Crystal; Symmetry; Case; Theory; Remark; Result
rhombohedral NiS(112̄0)/cubic TiCoSb(110) junction; -; -; ML-r2SCAN+rVV10; this method failed a lab check; ideal work of separation 2.31 J m-2
SnBaO₃; Pm3̄m; interstitial hydrogen atom (Hᵢ); ML-r2SCAN with HSE06 band edges; further charges may be stable; (+1/0) CTL above the VBM 2.51 eV